Properties predicted by machine learning for materials that may not exist

We ran ML-DFT (r2SCAN) on the (201) surface of NaSbF4 (sodium tetrafluoroantimonate(III)) (Pbam, no. 55) (from the bulk band edges) and found that its ionisation energy is 7.20 eV.

We ran ML-r2SCAN+rVV10 on the (12-31) surface of Li3Pd3Sn (P6_3/m, no. 176) and found that its surface energy per unit area is 1.12 J/m².

We ran ML-DFT (r2SCAN) on Os6AlFe5 (Immm, no. 71) and found that its bulk modulus B0 is 262 GPa.

When CaCu (Cmcm, no. 63) is calculated with ML-DFT (r2SCAN), the bulk resistivity at room temperature is 10.3 μΩ·cm.

When Zr2SnCr2Os (Cmcm, no. 63) is calculated with ML-DFT (r2SCAN), the bulk modulus B0 is 134 GPa.

We ran ML-DFT (r2SCAN) on a-CoBN (atomic ratio Co:B:N = 18:21:61) (remark: a learned potential made the glass) and found that its material density is 4.01 g/cm³.

When In0.25Ga0.75As0.1875Sb0.8125/In0.25Al0.75As0.625Sb0.375 on GaSb(001) is calculated with ML-HSE06 + spin-orbit coupling (remark: this method failed a lab check), the conduction band offset of the second layer with respect to the first layer is 0.45 eV.

When monolayer SnO contacted by Sb (01-12) is calculated with ML-r2SCAN+rVV10, the unrelaxed separation energy per unit area is 0.30 J/m².

We ran ML-DFT (r2SCAN) on Hf2MoMn3 (R-3m, no. 166) and found that its shear modulus of elasticity is 81 GPa.

We ran ML-r2SCAN+rVV10 with HSE06 band edges on cubic GaAs (110)/cubic KZnF3 (110), lattice match 2 and found that its valence band offset of the film with respect to the substrate is 4.38 eV.

We ran ML-DFT (r2SCAN) on the (001) surface of SrZn(BCl4)Cl3 (P2_1, no. 4) and found that its ionisation energy is 8.04 eV.

When Hf4Ni2PAs (Pm, no. 6) is calculated with ML-DFT (r2SCAN), the predicted E_gap is 0.00 eV.

When bilayer SiSb2Te4 is calculated with ML-r2SCAN+rVV10 (remark: this method failed a lab check), the reversible work of separation per unit interface area is 0.329 J/m².

When Na2NiHfO4 (P2/c, no. 13) is calculated with ML-r2SCAN+U, the shear modulus of elasticity is 72 GPa.

When LiInGe3O7 (P2_1, no. 4) is calculated with ML-r2SCAN+rVV10, the bulk modulus B0 is 49.9 GPa.

When La12AsC3N2 (C2/m, no. 12) is calculated with ML-DFT (r2SCAN), the direction-averaged coefficient of linear thermal expansion (CLTE) at room temperature is 8.2 ppm/°C.